monolayer SnS on Pd(110) by ML-r2SCAN+rVV10 with HSE06 band edges (remark: this method failed a lab check) -> n-type Schottky barrier height 0.95 eV
single-layer PtTe<sub>2</sub>/VN (100) interface by ML-r2SCAN+rVV10 with HSE06 band edges (remark: this method failed a lab check) -> n-type Schottky barrier height 0.51 eV
monolayer PdSe2 on Al(111) by ML-r2SCAN+rVV10 with HSE06 band edges (remark: this method failed a lab check) -> n-type Schottky barrier height 0.93 eV
single-layer antimonene/Pb (100) interface by ML-r2SCAN+rVV10 with HSE06 band edges (remark: this method failed a lab check) -> n-type Schottky barrier height 0.68 eV
single-layer SnO/CoSi<sub>2</sub> (111) interface by ML-r2SCAN+rVV10 with HSE06 band edges (remark: this method failed a lab check) -> n-type Schottky barrier height 1.58 eV
single-layer WS<sub>2</sub>/Hf (10-10) interface by ML-r2SCAN+rVV10 with HSE06 band edges (remark: this method failed a lab check) -> n-type Schottky barrier height 0.84 eV
single-layer HfS<sub>2</sub>/Re (10-10) interface by ML-r2SCAN+rVV10 with HSE06 band edges (remark: this method failed a lab check) -> n-type Schottky barrier height 0.55 eV
single-layer SnS<sub>2</sub>/VSe<sub>2</sub> interface by ML-r2SCAN+rVV10 with HSE06 band edges (remark: this method failed a lab check) -> n-type Schottky barrier height 0.35 eV
single-layer HfSe<sub>2</sub>/Sc (10-10) interface by ML-r2SCAN+rVV10 with HSE06 band edges (remark: this method failed a lab check) -> n-type Schottky barrier height 0.27 eV
single-layer α-In<sub>2</sub>Se<sub>3</sub> (octahedral In down)/Al (110) interface by ML-r2SCAN+rVV10 with HSE06 band edges (remark: this method failed a lab check) -> n-type Schottky barrier height -0.34 eV
single-layer GeS/In (001) interface by ML-r2SCAN+rVV10 with HSE06 band edges (remark: this method failed a lab check) -> n-type Schottky barrier height 0.85 eV
single-layer WSSe (S side down)/HfSiS interface by ML-r2SCAN+rVV10 with HSE06 band edges (remark: this method failed a lab check) -> n-type Schottky barrier height 0.79 eV
monolayer ZrSe2 on Re(10-10) by ML-r2SCAN+rVV10 with HSE06 band edges (remark: this method failed a lab check) -> n-type Schottky barrier height 0.43 eV
single-layer Sb<sub>2</sub>Te<sub>3</sub>/Os (10-10) interface by ML-r2SCAN+rVV10 with HSE06 band edges (remark: this method failed a lab check) -> n-type Schottky barrier height -0.06 eV
single-layer MoSSe (S side down)/HfSiS interface by ML-r2SCAN+rVV10 with HSE06 band edges (remark: this method failed a lab check) -> n-type Schottky barrier height 0.48 eV
single-layer HfSe<sub>2</sub>/TaC (100) interface by ML-r2SCAN+rVV10 with HSE06 band edges (remark: this method failed a lab check) -> n-type Schottky barrier height 0.19 eV
single-layer h-BN/Ti (10-10) interface by ML-r2SCAN+rVV10 with HSE06 band edges (remark: this method failed a lab check) -> n-type Schottky barrier height 1.81 eV
monolayer α-In2Se3 (tetrahedral In down) on CoSi2(110) by ML-r2SCAN+rVV10 with HSE06 band edges (remark: this method failed a lab check) -> n-type Schottky barrier height 0.42 eV
monolayer SnSe on TaS2 by ML-r2SCAN+rVV10 with HSE06 band edges (remark: this method failed a lab check) -> n-type Schottky barrier height 1.57 eV
single-layer PtTe<sub>2</sub>/Rh (110) interface by ML-r2SCAN+rVV10 with HSE06 band edges (remark: this method failed a lab check) -> n-type Schottky barrier height 1.03 eV
single-layer SnSe/Cr (110) interface by ML-r2SCAN+rVV10 with HSE06 band edges (remark: this method failed a lab check) -> n-type Schottky barrier height 0.78 eV
single-layer GaS/Ca<sub>2</sub>N interface by ML-r2SCAN+rVV10 with HSE06 band edges (remark: this method failed a lab check) -> n-type Schottky barrier height 0.34 eV
monolayer GaS on Al(100) by ML-r2SCAN+rVV10 with HSE06 band edges (remark: this method failed a lab check) -> n-type Schottky barrier height 0.84 eV
single-layer WS<sub>2</sub>/Bi (0001) interface by ML-r2SCAN+rVV10 with HSE06 band edges (remark: this method failed a lab check) -> n-type Schottky barrier height 0.31 eV